orthorhombic BaFeAl₂ (Cmcm, no. 63); ML-r²SCAN; ρ0λ product: 27.4 ×10⁻¹⁶ Ω m²
Sc4ZnSe3 (P222); ML-r²SCAN; ρ0λ product: 36.7 ×10⁻¹⁶ Ω m²